Output of a DFT surrogate for possibly hypothetical materials (not simulated directly):

According to ML-r2SCAN with HSE06 band edges, Nb3Os on ZnO(000-1) (remark: this method failed a lab check) has a hole barrier of 2.35 eV.
At the ML-r2SCAN level, AgZn₁₄Al (space group Amm2) shows a daylight through a 10 nm film of 8.12 %.
At the ML-r2SCAN+U level, CdNiMo₃P₆O₂₃ (space group P2₁/c) shows a predicted least direct gap of 1.58 eV.
At the ML-r2SCAN level, MgZr₂Cu (space group P4mm) shows a resistivity times mean free path along best axis of 15.1 ×10⁻¹⁶ Ω m².
According to ML-r2SCAN+rVV10 shifted to the HSE06 gap, Hf₃H₅Br₇O₅ (space group P2₁) has a refractive index at long wavelengths of 1.86.
At the ML-r2SCAN level, NbZn2InAg4 (space group P4/mmm) shows an interband ε2 (1.25 eV) of 25.4.
According to ML-r2SCAN, LaFe2Ga2 (space group I4/mmm) has an interband ε2 (3 eV) of 11.8.
At the ML-r2SCAN+rVV10 and r2SCAN level, Ga₂TeS₂ (space group I4₁md) shows a mean longitudinal polar phonon of 32.2 meV.
At the ML-r2SCAN level, Er₃Y₂Ge₄ (space group C2/m) shows a Young's modulus of 117 GPa.
At the ML-r2SCAN level, Nb4Al2Si7Ni5 (space group P4mm) shows an interband ε2 (2 eV) of 22.1.
According to ML-HSE06, Y₃CrSe₆ (space group R-3) has a reflectance below the gap of 0.208.
At the ML-r2SCAN+rVV10 with HSE06 band edges level, zirconium incorporated on the scandium sublattice in scandium thiophosphate (space group I222) (under the most favorable growth conditions for the defect) (remark: further charges may be stable) shows a formation energy with Fermi level at valence band top (charge +1) of -0.77 eV.
According to ML-r2SCAN+rVV10, K₂Er₃Te₇ (space group C222) has a resistivity times mean free path along best axis of 25.2 ×10⁻¹⁶ Ω m².
According to ML-r2SCAN, Sr3NbB6SbO16 (space group P1) has a vibrational free energy (600 K) of -4 meV/atom.
According to ML-r2SCAN, Ta₂ZrNi₄Ge₄ (space group Immm) has a reflectance (650 nm) of 50.0 %.
According to ML-r2SCAN, Zr₄Ga₅Ca (space group P4/m) has a mean interband ε2 from 800 to 2500 nm of 32.8.
According to ML-r2SCAN+U+rVV10, Fe₄Ge₃Cl₂₄ (space group P31m) has a predicted least direct gap of 1.96 eV.
According to ML-r2SCAN+SOC, KSc(CO₃)₂ (space group R-3) has a valence spin splitting coefficient α of 0.0000 eV Å.
At the ML-r2SCAN+U shifted to the HSE06 gap level, Ce2Si2O7 (space group P21/c) shows a predicted onset above band gap of 0.260 eV.
At the ML-r2SCAN level, La₂Ir₃FAg₄ (space group P-4m2) shows a resistivity times mean free path along best axis of 18.8 ×10⁻¹⁶ Ω m².
At the ML-r2SCAN+rVV10 with HSE06 band edges level, tin on the cadmium site in Cd₂SnSe₄ (space group I-4) (under the most favorable growth conditions for the defect) (remark: further charges may be stable) shows a formation energy with Fermi level at valence band top (charge +2) of -1.06 eV.
At the ML-r2SCAN level, ordered Al₀.₈In₁.₂Ag₅ (space group Pmmm) shows a daylight through a 10 nm film of 30.2 %.
At the ML-r2SCAN+U level, scandium orthoniobate (space group P-43m) (300 K) shows a median speed (heat carriers) of 3.41 km/s.
According to ML-r2SCAN, MgPtHo (space group F-43m) has an interband ε2 (2 eV) of 12.9.
At the ML-r2SCAN level, W₅Si₆ (space group I4/mmm) shows a width of hyperbolic range of 0.000 eV.
According to ML-r2SCAN, NiTh2Te6 (space group C2) has a mean sound speed of 1.89 km/s.
According to ML-r2SCAN, BaPaTaO₆ (space group P312) has an electron mass (along c) of 30 m_e.
According to ML-r2SCAN, Mg₃Ni₂Sn₄ (space group C2/m) has a formation energy with spin-orbit coupling of -0.12 eV/atom.
According to ML-r2SCAN+rVV10 shifted to the HSE06 gap, C₁₆H₁₀O₁₀Be₂ (space group P-1) has a predicted onset above band gap of 0.066 eV.
According to ML-r2SCAN, RbMg3Tl3Ag2Br18 (space group P4/mmm) has an electron mass (along c) of 0.49 m_e.
At the ML-r2SCAN+rVV10 level, Nb₅CoRu₂S₈O₈ (space group P-1) shows a size of the spin polarisation at Fermi level of 25.0 %.
According to ML-r2SCAN, Pd₈WIn₂ (space group C2/m) has an absorption of a small sphere in water (400 to 700 nm) of 12.3 μm²/μm³.